These calculated values have been blurred a little, so none is exact

| crystal | space group | system | method | remark | result |
|---|---|---|---|---|---|
| wurtzite AlN | P63mc | S on N's site next to a vacancy of Al | approximate DFT-HSE06 | S_N–v_Al can rearrange into a lower defect; v_Al can rearrange into a lower defect | binding energy (positive if they attract) (S_N(+1) + v_Al(-2) → S_N–v_Al(-1)) 2.66 eV |
| monoclinic HfO2 | - | complex of fluorine at an interstitial site and tin substituting for hafnium (F_i–Sn_Hf) | approximate DFT-HSE06 | Sn_Hf–F_i can rearrange into a lower defect; the host may rearrange around F_i(0); F_i can rearrange into a lower defect | binding energy (positive if they attract) (Sn_Hf(0) + F_i(0) → Sn_Hf–F_i(0)) -0.43 eV |
| TiO2 | P42/mnm | As migration by the interstitial mechanism, rutile, charge +5 | approximate DFT-r2SCAN | The test that the top is a first-order saddle didn't settle | migration barrier (along [0 0 1]) 0.79 eV |
| monoclinic ZrO2 | P21/c | Al on Zr's site next to C on O's site | approximate DFT-HSE06 | - | transition level above valence band (+1/-3) 3.47 eV |
| wurtzite GaN | P63mc, no. 186 | complex of iron substituting for gallium and calcium substituting for gallium (Fe_Ga–Ca_Ga) | approximate DFT-HSE06 | - | transition level above valence band (0/-1) 1.4 eV |
| ZrSiO4 | I41/amd | N on O's site next to N on O's site | approximate DFT-HSE06 | - | binding energy (positive if they attract) (N_O(0) + N_O(+1) → N_O–N_O(+1)) 2.66 eV |
| HfSiO4 | I41/amd, no. 141 | silicon-on-hafnium antisite defect (Si_Hf) | approximate DFT-HSE06 | - | transition level above valence band (-1/-2) 5.03 eV |
| sphalerite-type CdTe | - | complex of a missing cadmium atom and arsenic substituting for tellurium (v_Cd–As_Te) | approximate DFT-HSE06 | As_Te–v_Cd(+3) can rearrange into a lower defect; As_Te–v_Cd can rearrange into a lower defect; the host may rearrange around As_Te(+1) | binding energy (positive if they attract) (Fermi level at the valence band's top) 2.44 eV |